A fitted model's guesses for possibly hypothetical materials (not calculations):

compound & functional & remark & static dielectric constant \\
\hline
amorphous La46Al35Hf19 oxynitride with 55% N & ML-DFT-r2SCAN & a learned potential made the glass & 21.6 \\
amorphous Mo49Bi26Al25 oxynitride with 18% N & ML-DFT-r2SCAN & a learned potential made the glass & 17.3 \\